Estimates from a network trained on simulations for known or invented materials.

Formula  Space group  System  Theory  Remark  Result
NaHSe2O7  P-1  -  ML-DFT (r2SCAN)  -  F_vib(1000 K) -186 meV atom⁻¹
TlBrI2  R-3m  -  ML-r2SCAN+rVV10 shifted to the HSE06 gap  -  ordinary refractive index at 589 nm 2.21
Hg2MnTe3  Cc  -  ML-DFT (r2SCAN)  -  mean-field estimate of the ordering temperature 115 K
bcc Nb(100)/bcc K(100)  -  -  ML-r2SCAN+rVV10  -  contact potential difference Φ(film) − Φ(substrate) 1.53 eV
PtAgAuGe2  I-4m2  -  ML-DFT (r2SCAN)  -  ε″ (interband, 5 eV) 7.08
Cd2Si2AsP3  C2  Cr on Cd's site, in the growth that favours it most  ML-r2SCAN with HSE06 band edges  further charges may be stable  E_f(q = -1, E_F = E_VBM) 2.30 eV
amorphous Si57B17Mo17La9 oxynitride with 42% N  -  -  ML-r2SCAN with HSE06's shift  a learned potential made the glass; this method failed a lab check  real part of the refractive index at 633 nm 1.917
Mg3Pd  P4/mmm  -  ML-DFT (r2SCAN)  -  reflectivity (450 nm) 70.9 %
Ba3SnTe4  P4/mmm  T = 300 K  ML-r2SCAN+rVV10  -  50% quantile of the κ_L-weighted phonon frequency distribution 50.2 cm-1
Ge2CuSn  P4/mmm  -  ML-DFT (r2SCAN)  -  ε″ (interband, 2 eV) 22.9
GeHfN  P4/nmm  -  ML-DFT (r2SCAN)  -  ε″ (interband, 0.5 eV) 11.8
TlLiRuBr6  Pna21  -  ML-r2SCAN+rVV10 shifted to the HSE06 gap  -  photon energy hν at the 1 per micron onset of direct absorption 1.44 eV
SrPd2F6  P-31m  T = 300 K  ML-r2SCAN+U  -  anharmonic phonon linewidth as a percentage of phonon frequency (weighted by heat capacity) 3.17
K4HoTb3Te8  R-3m  -  ML-r2SCAN+rVV10 shifted to the HSE06 gap  -  maximum theoretical PV efficiency for a 0.5-micrometer-thick absorber (direct absorption only) 6.7 %
Sc2Pd3Si  Fmmm  -  ML-DFT (r2SCAN)  -  crystal binding energy relative to isolated atoms 5.06 eV per atom
VMo7PdAu3  C2/m  -  ML-DFT (r2SCAN)  -  reflectivity at the dip wavelength 59.6 %